Machine-learning estimates, not calculations

surrogate r2SCAN+rVV10 run on film of cubic LaPd3(111) on NaCl-type ThSe(100) finished: W_sep = 1.7 J/m2
surrogate r2SCAN+rVV10 run on film of face-centered cubic Ag(111) on monoclinic Cu2SiS3(010) (remark: this method failed a lab check: work of separation) finished: W_sep = 1 J/m2
surrogate r2SCAN+rVV10 run on film of cubic NbO(110) on cubic YSe(100) finished: W_sep = 1.3 J/m2
surrogate r2SCAN+rVV10 run on film of bcc Nb(100) on hexagonal Hf(10-11) finished: W_sep = 4.1 J/m2
surrogate r2SCAN+rVV10 run on film of hexagonal Hf(0001) on tetragonal SrCu2O2(100) (remark: this method failed a lab check: work of separation) finished: W_sep = 2.5 J/m2
surrogate r2SCAN+rVV10 run on film of hexagonal TaS2(0001) on B20 PdGa(111) finished: W_sep = 1.4 J/m2
surrogate r2SCAN+rVV10 run on film of orthorhombic ScAlN2(110) [wurtzite (10-10)] on rhombohedral GaF3(10-14) finished: W_sep = 2.7 J/m2
surrogate r2SCAN+rVV10 run on film of monoclinic Ni3Sn4(001) on tetragonal AlInP2(001) [zincblende (100)] (remark: this method failed a lab check: work of separation) finished: W_sep = 1.2 J/m2
surrogate r2SCAN+rVV10 run on Cmcm CaPtO3(011) on P63/mmc K3Sb(10-11) finished: W_sep = 1.4 J/m2
surrogate r2SCAN+rVV10 run on film of cubic ZrMo2(100) on orthorhombic Rb2S3(010) (remark: this method failed a lab check: work of separation) finished: W_sep = 3.3 J/m2
surrogate r2SCAN+rVV10 run on I4/mmm Na2HgO2(001) on F-43m ScPdSb(100) finished: W_sep = 0.6 J/m2
surrogate r2SCAN+rVV10 run on film of monoclinic Pt6Si5(001) on cubic Ir(111) finished: W_sep = 4.8 J/m2